compound	symmetry	theory	R(633 nm) [%]
Au2InN	Cmcm	ML-DFT (r2SCAN)	54
Sr6PtAg5	P2/c	ML-DFT (r2SCAN)	51
tetragonal Sr₂MgAu₄Mo₃	P-4m2	ML-DFT (r2SCAN)	57
PtPdCu6	P4/mmm	ML-DFT (r2SCAN)	65
rhombohedral Ca₃Ni₂Pt₇	R-3m	ML-DFT (r2SCAN)	64
tetragonal Sr₂Hf₁₈In₇Cu₃Au₂₀	P4/mmm	ML-DFT (r2SCAN)	54
orthorhombic ZnNiBi₄	Immm	ML-DFT (r2SCAN)	63
Lu2Ir5AlSi2	P4/mbm	ML-DFT (r2SCAN)	53
orthorhombic Zr₂FeNi	Amm2	ML-DFT (r2SCAN)	57
orthorhombic Sr₃Ca₄MgTi₂Sn₁₂	Pmma	ML-DFT (r2SCAN)	53
orthorhombic Lu₂Cu₃Pd	Fmmm	ML-DFT (r2SCAN)	66
cubic La₄CaNi	F-43m	ML-DFT (r2SCAN)	67
monoclinic Ra₄Ni₅Sn₅Ir₅Pt₅	P2₁/m	ML-DFT (r2SCAN)	55
monoclinic Rb₃Ba₁₆CoO₄	P2/m	ML-r2SCAN+rVV10	47
SrPt2Al	P63/mmc	ML-DFT (r2SCAN)	61
monoclinic La₆Co₃Ni₂Ir₃Au₄	C2/m	ML-DFT (r2SCAN)	55
SrAgCu	Imma	ML-DFT (r2SCAN)	67
rhombohedral BaNiZnGa	R3m	ML-DFT (r2SCAN)	56
hexagonal La₂Y₂O₃	P-6m2	ML-r2SCAN+rVV10	54
Sc2ZrCu3	Cmmm	ML-DFT (r2SCAN)	48
tetragonal Zr₄Mn₃Cu	P4/mmm	ML-DFT (r2SCAN)	56
trigonal YMg₂Bi₂	P-3m1	ML-r2SCAN+rVV10	37
rhombohedral YbMo₆Se₈	R-3	ML-DFT (r2SCAN)	41
orthorhombic AlV₁₁ZnRh₃	Immm	ML-DFT (r2SCAN)	64